Task: estimate the ML-r²SCAN with HSE06 band edges result for Sb vacancy in ZnSb2O6 (Pbcn) (remark: further charges may be stable).
Answer: transition level above valence band (0/-1) 2.02 eV

Q: What does ML-HSE06 give for the point defect Cl_O in Y3Tl5Bi2O10 (yttrium thallium bismuth oxide) (No. 161) (remark: further charges may be stable)?
A: The transition level above valence band (0/-1) is 2.31 eV.

Q: What does ML-HSE06 give for the point defect S_N in wurtzite-derived Mg2PN3 (remark: further charges may be stable)?
A: The transition level above valence band (0/-1) is 3.77 eV.

Task: estimate the ML-DD-RSH-CAM result for Se vacancy in AlGeSe (R-3m) (remark: further charges may be stable).
Answer: transition level above valence band (0/-1) 1.06 eV

Task: estimate the ML-r²SCAN with HSE06 band edges result for the point defect N_S in RbInS3 (rubidium indium sulfide) (No. 14) (remark: further charges may be stable).
Answer: transition level above valence band (0/-1) 1.71 eV

Task: estimate the ML-r²SCAN+rVV10 with HSE06 band edges result for the point defect Y_Pd in palladium thiophosphate (No. 164) (remark: further charges may be stable).
Answer: transition level above valence band (0/-1) 2.21 eV

Task: estimate the ML-r²SCAN+rVV10 with HSE06 band edges result for the point defect Cu_Se in KCu2Sc3Se6 (potassium copper scandium selenide) (No. 12) (remark: further charges may be stable).
Answer: transition level above valence band (0/-1) 1.14 eV

Task: estimate the ML-r²SCAN with HSE06 band edges result for the point defect Na_Pb in Na2Pb(BO3)2 (No. 166) (remark: further charges may be stable).
Answer: transition level above valence band (0/-1) 1.25 eV

Q: What does ML-r²SCAN with HSE06 band edges give for Al on Zr's site in Sr2Zr3O8 (C2/m) (remark: further charges may be stable)?
A: The transition level above valence band (0/-1) is 1.45 eV.

Q: What does ML-r²SCAN+rVV10 with HSE06 band edges give for Si on Ga's site in ZnGa2S4 (P-42m) (remark: further charges may be stable)?
A: The transition level above valence band (0/-1) is 2.99 eV.

Task: estimate the ML-r²SCAN with HSE06 band edges result for interstitial O in Al5GaGeO10 (Cmm2) (remark: further charges may be stable).
Answer: transition level above valence band (0/-1) 2.11 eV

Task: estimate the ML-DD-RSH-CAM result for the point defect V_F in Ba3Y2F12 (barium yttrium fluoride) (No. 127) (remark: further charges may be stable).
Answer: transition level above valence band (0/-1) 9.34 eV

Task: estimate the ML-r²SCAN with HSE06 band edges result for Li on Be's site in MgBe2S3 (Cc) (remark: further charges may be stable).
Answer: transition level above valence band (0/-1) 0.89 eV

Task: estimate the ML-HSE06 result for the point defect Sr_Au in SrAu2O4 (strontium gold oxide) (No. 88) (remark: further charges may be stable).
Answer: transition level above valence band (0/-1) 0.96 eV

Q: What does ML-r²SCAN with HSE06 band edges give for the point defect Fe_Hf in hafnium disulfide (No. 227) (remark: further charges may be stable)?
A: The transition level above valence band (0/-1) is 0.56 eV.

Q: What does ML-HSE06 give for the point defect Ni_Cu in cuprous oxide (No. 224) (remark: further charges may be stable)?
A: The transition level above valence band (0/-1) is 1.71 eV.

Task: estimate the ML-r²SCAN+rVV10 with HSE06 band edges result for the point defect Ni_Zn in Mg3ZnTe4 (magnesium zinc telluride) (No. 215) (remark: further charges may be stable).
Answer: transition level above valence band (0/-1) 1.76 eV

Task: estimate the ML-r²SCAN with HSE06 band edges result for O vacancy in TlSO3Cl (R-3m) (remark: further charges may be stable).
Answer: transition level above valence band (0/-1) 3.73 eV

Task: estimate the ML-r²SCAN+rVV10 with HSE06 band edges result for the point defect Nb_Ti in Ba3TiS5 (barium titanium sulfide) (No. 140) (remark: further charges may be stable).
Answer: transition level above valence band (0/-1) 2.09 eV

Task: estimate the ML-HSE06 result for the point defect V_Ag in Ag2MgSiSe3S (No. 8) (remark: further charges may be stable).
Answer: transition level above valence band (0/-1) 0.11 eV

Task: estimate the ML-r²SCAN with HSE06 band edges result for the point defect Li_Sr in BaSrZn2O2Se2 (No. 156) (remark: further charges may be stable).
Answer: transition level above valence band (0/-1) 0.66 eV

Task: estimate the ML-r²SCAN with HSE06 band edges result for the point defect V_Li in LiAlZrS4 (lithium aluminum zirconium sulfide) (No. 74) (remark: further charges may be stable).
Answer: transition level above valence band (0/-1) 0.26 eV

Q: What does ML-DD-RSH-CAM give for As vacancy in Ca3B2As4 (C2/c) (remark: further charges may be stable)?
A: The transition level above valence band (0/-1) is 1.42 eV.

Q: What does ML-DD-RSH-CAM give for the point defect K_Sr in Sr3Ce2O7 (strontium cerium oxide) (No. 139) (remark: further charges may be stable)?
A: The transition level above valence band (0/-1) is 1.73 eV.